Formula & Space group & System & Method & Remark & Result \\
\hline
Sb$_3$Se$_7$ & P1 & - & ML-r2SCAN+rVV10 & - & density 5.19 g/cm³ \\
Na$_2$ZrGe$_2$O$_7$ & P$\bar{1}$ & at T = 300 K & ML-DFT (r2SCAN) & - & median speed (heat carriers) 2.63 km/s \\
NiAl$_6$TiO$_{12}$ & R$\bar{3}$ & - & ML-hybrid DFT (HSE06) & - & predicted least direct gap 4.35 eV \\
CsBF$_4$ & Pnma & S replacing F (S$_\text{F}$), optimal growth conditions for forming the defect & ML-r2SCAN with HSE06 band edges & further charges may be stable & formation energy with Fermi level at valence band top (charge -1) 7.97 eV \\